These calculated values have been blurred a little, so none is exact

approximate HSE06 hybrid DFT gives a defect pair of a germanium-site vacancy and germanium-site boron (V_Ge–B_Ge) in zinc-blende Si0.5Ge0.5 (compositionally ordered alloy) (remark: B_Ge–v_Ge(0) can rearrange into a lower defect; B_Ge–v_Ge(-1) can rearrange into a lower defect) an ε(0/-1) − E_v of 0.69 eV.
approximate HSE06 hybrid DFT predicts that a defect pair of an interstitial hydrogen atom and selenium-site chlorine (H_i–Cl_Se) in 2H-WSe2 has an ε(0/-1) − E_v of 0.63 eV.
approximate HSE06 hybrid DFT predicts that Sr on Hf's site next to Ta on Hf's site in HfZrO4 [Pc] (an ordered alloy) (remark: some electrons of Sr_Hf–Ta_Hf(-5) may be the host's own; Sr_Hf–Ta_Hf(-5) may not be converged; Sr_Hf–Ta_Hf(-6) can rearrange into a lower defect; some electrons of Sr_Hf–Ta_Hf(-6) may be the host's own; Sr_Hf–Ta_Hf(-6) may not be converged) has an ε(-5/-6) − E_v of 6.01 eV.
approximate HSE06 hybrid DFT predicts that a defect pair of a boron-on-nitrogen antisite and boron-site aluminum (B_N–Al_B) in h-BN [#194] (remark: Al_B–B_N(+3) may not be converged) has an ε(+3/+2) − E_v of 0.78 eV.
approximate HSE06 hybrid DFT gives a defect pair of hafnium-site lanthanum and oxygen-site fluorine (La_Hf–F_O) in ferroelectric orthorhombic HfO2 an ε(0/-2) − E_v of 5.45 eV.
approximate HSE06 hybrid DFT predicts that a defect pair of gallium-site manganese and nitrogen-site carbon (Mn_Ga–C_N) in hexagonal GaN has an ε(+1/0) − E_v of 1.44 eV.
approximate HSE06 hybrid DFT gives a defect pair of zirconium-site calcium and oxygen-site carbon (Ca_Zr–C_O) in monoclinic ZrO2 (remark: the host may rearrange around C_O–Ca_Zr(+2)) an ε(+4/+2) − E_v of 2.89 eV.
approximate HSE06 hybrid DFT gives a defect pair of silicon-site magnesium and silicon-site germanium (Mg_Si–Ge_Si) in beta-Si3N4 an ε(0/-1) − E_v of 0.91 eV.
approximate HSE06 hybrid DFT predicts that B on Mg's site next to a vacancy of Mg in MgO [Fm-3m] has an ε(+2/+1) − E_v of -0.03 eV.
approximate HSE06 hybrid DFT gives a defect pair of an oxygen self-interstitial and silicon-site hafnium (O_i–Hf_Si) in alpha-quartz SiO2 (remark: Hf_Si–O_i(+1) is lower with its parts further apart) an ε(+2/+1) − E_v of 1.14 eV.
approximate HSE06 hybrid DFT predicts that phosphorus-site gallium (Ga_P) in zinc-blende InP [#216] (remark: Ga_P(+1) can rearrange into a lower defect) has an ε(+1/0) − E_v of 0.72 eV.
approximate HSE06 hybrid DFT gives a defect pair of an interstitial hydrogen atom and aluminum-site magnesium (H_i–Mg_Al) in alpha-Al2O3 an ε(0/-2) − E_v of 5.61 eV.